crystal & symmetry & case & theory & remark & result \\
\hline
ReTa/a-HfO$_{2}$ gate stack & - & - & ML-r²SCAN & a learned potential made the glass; this method failed a lab check & gate electrode EWF 3.8 eV \\
GdPa$_{2}$O$_{6}$ & Immm & - & ML-GGA-PBEsol & - & room-temperature resistivity 58 μΩ-cm \\
GeP$_{4}$Se$_{4}$S$_{4}$ & F-43m & - & ML-r²SCAN & - & hole effective mass 1.8 m₀ \\
xenotime erbium phosphate & - & chlorine atom occupying an oxygen lattice site, under the most favorable growth conditions for the defect & ML-r2SCAN with HSE06 band edges & further charges may be stable & defect formation enthalpy with the Fermi energy at midgap 3.2 eV \\
β-Al1.25In0.5Ga0.25O3/β-Al0.75In0.25GaO3 on β-Al0.25In0.25Ga1.5O3(010) & - & - & an ML model of a dielectric-dependent hybrid with spin–orbit coupling & this method failed a lab check & conduction-band offset (second layer minus the first layer) 0.1 eV \\
SrMgOTe & P6$_{3}$mc & - & ML-r²SCAN & without LO-TO splitting & highest Γ-point phonon frequency 590 cm^-1 \\
PdAl$_{4}$Pt$_{5}$ & Pm-3m & - & ML-r²SCAN & - & formation enthalpy -0.9 eV/atom \\
amorphous Cd0.5Si0.5O1.09N0.27 on monolayer MoS2 & - & - & ML-r2SCAN with hybrid band edges & a learned potential made the glass; this method failed a lab check & conduction band offset (CBO, barrier for electrons) 0.8 eV \\
NaGdTiO4 & P4/nmm & Na migration by the interstitial mechanism, charge: 2, path: the easiest & ML-HSE06 on a learned potential's paths & - & migration energy barrier 0.2 eV \\
amorphous (In$_{2}$O$_{3}$)$_{0.333}$(ZnO)$_{0.613}$(SnO$_{2}$)$_{0.053}$ & - & - & ML-r2SCAN+rVV10 & a learned potential made the glass & energy of formation -1.7 eV/atom \\
Ba$_{4}$SrH$_{10}$ & R-3m & - & ML-r²SCAN & - & hole effective mass 0.6 m₀ \\
Ni4Cu6Ga2Al5 & I4/mmm & - & ML-r²SCAN & - & predicted E$_{g}$ 0.0 eV \\